Task: estimate the ML-r2SCAN+rVV10 with HSE06 band edges result for tetragonal BaSe₃(001) on cubic MgSe(100).
Answer: valence-band offset (BaSe₃ minus MgSe) -0.89 eV

Task: estimate the ML-r2SCAN+rVV10 with HSE06 band edges result for triclinic Ca₂V₂O₇(100) on cubic Bi₁₂GeO₂₀(110).
Answer: valence-band offset (Ca₂V₂O₇ minus Bi₁₂GeO₂₀) -1.41 eV

Task: estimate the ML-r2SCAN+rVV10 with HSE06 band edges result for P4mm PbTiO3(100) on Pnnm FeSe2(010).
Answer: valence-band offset (PbTiO₃ minus FeSe₂) -0.41 eV

Q: What does ML-r2SCAN+rVV10 with HSE06 band edges give for cubic CaF₂(110) on trigonal Ba₅Nb₄O₁₅(0001)?
A: The valence-band offset (CaF₂ minus Ba₅Nb₄O₁₅) is -2.40 eV.

Task: estimate the ML-r2SCAN+rVV10 with HSE06 band edges result for SnSe(100) (Pnma) on tetragonal Na₂HgO₂(001).
Answer: valence-band offset (SnSe minus Na₂HgO₂) 0.78 eV

Q: What does ML-r2SCAN+rVV10 with HSE06 band edges give for Cmcm Ca3VN3(100) on I-42d CuGaS2(101)?
A: The valence-band offset (Ca₃VN₃ minus CuGaS₂) is 0.77 eV.

Task: estimate the ML-r2SCAN+rVV10 with HSE06 band edges result for cubic LiZnP(110) on orthorhombic BaPbO₃(100).
Answer: valence-band offset (LiZnP minus BaPbO₃) 1.24 eV

Task: estimate the ML-r2SCAN+rVV10 with HSE06 band edges result for cubic ZrCoBi(110) on rhombohedral RbYS₂(101̄4).
Answer: valence-band offset (ZrCoBi minus RbYS₂) 2.03 eV

Task: estimate the ML-r2SCAN+rVV10 with HSE06 band edges result for orthorhombic Na₃AgO₂(110) on orthorhombic ZrO₂(110).
Answer: valence-band offset (Na₃AgO₂ minus ZrO₂) 1.65 eV

Q: What does ML-r2SCAN+rVV10 with HSE06 band edges give for Fm-3m LiBr(100) on I-42d CuGaS2(101)?
A: The valence-band offset (LiBr minus CuGaS₂) is -1.96 eV.

Q: What does ML-r2SCAN+rVV10 with HSE06 band edges give for orthorhombic PbBr₂(001) on cubic ZnSe(110)?
A: The valence-band offset (PbBr₂ minus ZnSe) is -1.29 eV.

Task: estimate the ML-r2SCAN+rVV10 with HSE06 band edges result for orthorhombic NdRhO₃(001) on orthorhombic YScO₃(001) (remark: 4f levels left out).
Answer: valence-band offset (NdRhO₃ minus YScO₃) 1.23 eV

Task: estimate the ML-r2SCAN+rVV10 with HSE06 band edges result for Pnma BaCO3(101) on Pnma Ca2GeO4(010), fit 2.
Answer: valence-band offset (BaCO₃ minus Ca₂GeO₄) 0.01 eV

Task: estimate the ML-r2SCAN+rVV10 with HSE06 band edges result for orthorhombic InSbS₃(001) on rhombohedral CsICl₂(123̄2).
Answer: valence-band offset (InSbS₃ minus CsICl₂) 0.37 eV

Q: What does ML-r2SCAN+rVV10 with HSE06 band edges give for P21/c Pb2O3(10-1) on P21/m HfS3(001)?
A: The valence-band offset (Pb₂O₃ minus HfS₃) is 0.03 eV.

Q: What does ML-r2SCAN+rVV10 with HSE06 band edges give for cubic RbCl(110) on orthorhombic SrTa₂O₆(001)?
A: The valence-band offset (RbCl minus SrTa₂O₆) is -0.11 eV.

Task: estimate the ML-r2SCAN+rVV10 with HSE06 band edges result for cubic PbS(110) on orthorhombic LaOS(201).
Answer: valence-band offset (PbS minus LaOS) 0.38 eV

Q: What does ML-r2SCAN+rVV10 with HSE06 band edges give for cubic Li₂S(111) on tetragonal SnO₂(101), lattice match 2?
A: The valence-band offset (Li₂S minus SnO₂) is 1.71 eV.

Q: What does ML-r2SCAN+rVV10 with HSE06 band edges give for rhombohedral RbLaSe₂(0001) on hexagonal WSe₂(0001)?
A: The valence-band offset (RbLaSe₂ minus WSe₂) is 1.01 eV.

Task: estimate the ML-r2SCAN+rVV10 with HSE06 band edges result for orthorhombic SrY₂O₄(001) on TiO₂(112) (I4₁/amd).
Answer: valence-band offset (SrY₂O₄ minus TiO₂) 0.41 eV

Q: What does ML-r2SCAN+rVV10 with HSE06 band edges give for orthorhombic SiSe₂(110) on tetragonal ZrO₂(101)?
A: The valence-band offset (SiSe₂ minus ZrO₂) is 1.56 eV.

Q: What does ML-r2SCAN+rVV10 with HSE06 band edges give for rhombohedral Ba₂NF(0001) on monoclinic As₂Te₃(001)?
A: The valence-band offset (Ba₂NF minus As₂Te₃) is 0.23 eV.

Task: estimate the ML-r2SCAN+rVV10 with HSE06 band edges result for monoclinic CuNbO₃(110) on monoclinic HfO₂(111̄).
Answer: valence-band offset (CuNbO₃ minus HfO₂) 1.69 eV

Q: What does ML-r2SCAN+rVV10 with HSE06 band edges give for P63/mmc Na3P(10-11) on F-43m InSb(110)?
A: The valence-band offset (Na₃P minus InSb) is -0.44 eV.

Q: What does ML-r2SCAN+rVV10 with HSE06 band edges give for orthorhombic BiInO₃(110) on hexagonal K₃Bi(0001)?
A: The valence-band offset (BiInO₃ minus K₃Bi) is -2.17 eV.

Task: estimate the ML-r2SCAN+rVV10 with HSE06 band edges result for Fd-3m C(111) on Fm-3m Na2Se(110).
Answer: valence-band offset (C minus Na₂Se) 0.55 eV

Q: What does ML-r2SCAN+rVV10 with HSE06 band edges give for hexagonal MoSe₂(0001) on tetragonal CuInSe₂(110)?
A: The valence-band offset (MoSe₂ minus CuInSe₂) is 0.08 eV.

Task: estimate the ML-r2SCAN+rVV10 with HSE06 band edges result for cubic Lu₂Sn₂O₇(110) on tetragonal BaTiO₃(210).
Answer: valence-band offset (Lu₂Sn₂O₇ minus BaTiO₃) -0.97 eV

Q: What does ML-r2SCAN+rVV10 with HSE06 band edges give for cubic NaI(100) on rhombohedral NaNO₃(112̄0)?
A: The valence-band offset (NaI minus NaNO₃) is 2.29 eV.

Q: What does ML-r2SCAN+rVV10 with HSE06 band edges give for cubic Y₃Al₅O₁₂(110) on tetragonal Sr₄As₂O(001)?
A: The valence-band offset (Y₃Al₅O₁₂ minus Sr₄As₂O) is -3.68 eV.

Task: estimate the ML-r2SCAN+rVV10 with HSE06 band edges result for cubic Rb₂Se(110) on cubic Ag₂O(110).
Answer: valence-band offset (Rb₂Se minus Ag₂O) -0.26 eV

Q: What does ML-r2SCAN+rVV10 with HSE06 band edges give for tetragonal BAsO₄(100) on tetragonal CuInTe₂(001)?
A: The valence-band offset (BAsO₄ minus CuInTe₂) is -5.47 eV.